A fitted model's guesses for real and hypothetical materials (not first-principles results):

| compound | theory | remark | effective metal work function [eV] |
|---|---|---|---|
| Fe$_3$Al deposited on a-HfO$_2$ | ML-r2SCAN | a learned potential made the glass; this method failed a lab check | 3.85 |
| crystalline NbZr deposited on a-ZrO$_2$ | ML-r2SCAN | a learned potential made the glass; this method failed a lab check | 3.65 |
| OsZr deposited on a-Al$_2$O$_3$ | ML-r2SCAN | a learned potential made the glass; this method failed a lab check | 3.62 |
| GaW deposited on a-ZrO$_2$, interfacial oxygen 2 nm⁻² | ML-r2SCAN | a learned potential made the glass; this method failed a lab check | 4.21 |
| RhW on amorphous HfSiO4 | ML-r2SCAN | a learned potential made the glass; this method failed a lab check | 4.54 |
| crystalline W$_3$Sc deposited on a-HfSiO$_4$, interfacial oxygen 2 nm⁻² | ML-r2SCAN | a learned potential made the glass; this method failed a lab check | 4.13 |
| crystalline Ti$_3$AlC$_4$ deposited on a-HfO$_2$, interfacial oxygen 4.5 nm⁻² | ML-r2SCAN | a learned potential made the glass; this method failed a lab check | 3.63 |
| Co$_3$Be deposited on a-HfO$_2$ | ML-r2SCAN | a learned potential made the glass; this method failed a lab check | 4.10 |
| Cu$_3$Ca deposited on a-HfO$_2$ | ML-r2SCAN | a learned potential made the glass; this method failed a lab check | 3.37 |
| Ru$_3$Ni deposited on a-HfO$_2$, interfacial oxygen 2 nm⁻² | ML-r2SCAN | a learned potential made the glass; this method failed a lab check | 4.66 |
| crystalline Zr3TaC4 on amorphous ZrO2 with 2 O/nm² between them | ML-r2SCAN | a learned potential made the glass; this method failed a lab check | 3.59 |
| MnPd deposited on a-HfO$_2$ | ML-r2SCAN | a learned potential made the glass; this method failed a lab check | 4.39 |
| crystalline Mo$_3$TiN$_4$ deposited on a-Al$_2$O$_3$, interfacial oxygen 4.5 nm⁻² | ML-r2SCAN | a learned potential made the glass; this method failed a lab check | 5.42 |
| AlCu deposited on a-Al$_2$O$_3$, interfacial oxygen 2 nm⁻² | ML-r2SCAN | a learned potential made the glass; this method failed a lab check | 3.95 |
| Cd$_3$Fe deposited on a-SiO$_2$ | ML-r2SCAN | a learned potential made the glass; this method failed a lab check | 3.82 |
| Cr$_3$Ru deposited on a-SiO$_2$ | ML-r2SCAN | a learned potential made the glass; this method failed a lab check | 4.12 |
| largely disordered CaNb deposited on a-SiO$_2$ | ML-r2SCAN | a learned potential made the glass; this method failed a lab check | 2.96 |
| SnRh deposited on a-Al$_2$O$_3$, interfacial oxygen 4.5 nm⁻² | ML-r2SCAN | a learned potential made the glass; this method failed a lab check | 5.31 |
| crystalline NbRu deposited on a-Al$_2$O$_3$, interfacial oxygen 7 nm⁻² | ML-r2SCAN | a learned potential made the glass; this method failed a lab check | 4.69 |
| Sb3W on amorphous HfO2 | ML-r2SCAN | a learned potential made the glass; this method failed a lab check | 4.66 |
| InNb on amorphous ZrO2 | ML-r2SCAN | a learned potential made the glass; this method failed a lab check | 4.03 |
| crystalline RuTi deposited on a-ZrO$_2$ | ML-r2SCAN | a learned potential made the glass; this method failed a lab check | 3.83 |
| largely disordered AlMg on amorphous HfO2 with 2 O/nm² between them | ML-r2SCAN | a learned potential made the glass; this method failed a lab check | 3.39 |
| Ca$_3$Nb deposited on a-HfO$_2$ | ML-r2SCAN | a learned potential made the glass; this method failed a lab check | 3.24 |
| Re$_3$Pb deposited on a-SiO$_2$ | ML-r2SCAN | a learned potential made the glass; this method failed a lab check | 4.23 |
| TaTi deposited on a-Al$_2$O$_3$, interfacial oxygen 4.5 nm⁻² | ML-r2SCAN | a learned potential made the glass; this method failed a lab check | 3.86 |
| crystalline Hf$_3$TaC$_4$ deposited on a-HfO$_2$ | ML-r2SCAN | a learned potential made the glass; this method failed a lab check | 4.08 |
| crystalline TaRu deposited on a-HfO$_2$ | ML-r2SCAN | a learned potential made the glass; this method failed a lab check | 4.04 |
| crystalline Ta on amorphous HfSiO4 | ML-r2SCAN | a learned potential made the glass; this method failed a lab check | 4.08 |
| crystalline Mo3W on amorphous Al2O3 | ML-r2SCAN | a learned potential made the glass; this method failed a lab check | 4.23 |
| Sr3Mn on amorphous Al2O3 | ML-r2SCAN | a learned potential made the glass; this method failed a lab check | 3.29 |
| Mn$_3$Pt deposited on a-HfO$_2$ | ML-r2SCAN | a learned potential made the glass; this method failed a lab check | 4.29 |